Approximate values from a learned model for real and hypothetical materials (not calculations):

| crystal | space group | case | method | remark | transition level above valence band (+1/0) [eV] |
|---|---|---|---|---|---|
| Ca2Ge (dicalcium germanide) | Pnma, No. 62 | Sb_i defect | ML-r2SCAN with HSE06 band edges | further charges may be stable | 0.23 |
| Mg2AgBiS4 | Fmm2 | Bi on Mg's site | ML-HSE | further charges may be stable | 1.38 |
| PbS (lead(II) sulfide) | Fm-3m, No. 225 | Bi_Pb defect | ML-HSE | further charges may be stable | 0.80 |
| MgSiP2 (magnesium silicon phosphide) | I-42d, No. 122 | In_Si defect | ML-DD-RSH-CAM | further charges may be stable | 0.22 |
| YGG (yttrium gallium garnet) | - | Ga_Y defect | ML-HSE | further charges may be stable | 0.88 |
| PoO2 (polonium dioxide) | Fm-3m, No. 225 | Nb_Po defect | ML-HSE | further charges may be stable | 2.57 |
| LiScSi2O6 clinopyroxene | C2/c, No. 15 | Sc_Si defect | ML-r2SCAN with HSE06 band edges | further charges may be stable | 0.60 |
| Cu2MgSiTe3S | Cm, No. 8 | Al_Si defect | ML-HSE | further charges may be stable | 0.01 |
| ZnIn2Se4 | P3m1 | Sb on Se's site | ML-r2SCAN with HSE06 band edges | further charges may be stable | 0.40 |
| MgAl2O4 | C2/m | Al on Mg's site | ML-HSE | further charges may be stable | 6.28 |
| LaInTe3 | Cmc21 | Tb on La's site | ML-r2SCAN+rVV10 with HSE06 band edges | further charges may be stable; 4f levels left out | 0.01 |
| BaSi2O2N2 | Pbcn, No. 60 | Nb_Si defect | ML-HSE | further charges may be stable | 3.21 |
| InGaAlSb3 (indium gallium aluminum antimonide) | Imm2, No. 44 | Si_Al defect | ML-r2SCAN+rVV10 with HSE06 band edges | further charges may be stable | 0.93 |
| AgHg2AlS4 (silver mercury aluminum sulfide) | I-42m, No. 121 | La_Hg defect | ML-DD-RSH-CAM | further charges may be stable | 1.95 |
| HfTiO4 (hafnium titanate) | P2/c, No. 13 | N_O defect | ML-r2SCAN with HSE06 band edges | further charges may be stable | 1.78 |
| Y2(CO3)3 (yttrium(III) carbonate) | I213, No. 199 | N_O defect | ML-r2SCAN with HSE06 band edges | further charges may be stable | 2.41 |
| YPaTe4 (yttrium protactinium telluride) | R-3m, No. 166 | Pa_Y defect | ML-r2SCAN+rVV10 with HSE06 band edges | further charges may be stable | 0.63 |
| MgZrN2 (magnesium zirconium nitride) | I41/amd, No. 141 | S_N defect | ML-HSE | further charges may be stable | 1.59 |
| AlVO4 (aluminium vanadate) | I41/amd, No. 141 | O_i defect | ML-r2SCAN with HSE06 band edges | further charges may be stable | 1.28 |
| SnAl4O7 (tin aluminum oxide) | Pmn21, No. 31 | Si_Sn defect | ML-HSE | further charges may be stable | 2.54 |
| La3AgSiS7 | P63, No. 173 | Ba_Ag defect | ML-r2SCAN with HSE06 band edges | further charges may be stable | 2.71 |
| Li2(NH3)Te | P3m1, No. 156 | N_i defect | ML-HSE | further charges may be stable | 0.75 |
| CaBi2S4 | Pnma | Bi on S's site | ML-HSE | further charges may be stable | 0.90 |
| Pd3P2O8 | P-3m1, No. 164 | H_i defect | ML-HSE | further charges may be stable | 1.96 |